# Predictions of a model fitted to DFT for materials that may not exist (not calculations)

ML-DFT (r2SCAN) run on CuCaBiO4(112) slab (Pnma) finished: E_vac − E_VBM = 5.33 eV
ML-DFT (r2SCAN) run on SmAsO3 (P21212), (110) surface (remark: 4f levels left out) finished: E_vac − E_VBM = 5.81 eV
ML-r2SCAN+D4 run on O (I41/acd), (310) surface finished: E_vac − E_VBM = 6.47 eV
ML-DFT (r2SCAN) run on OsGe2(001) slab (Pnma) finished: E_vac − E_VBM = 4.81 eV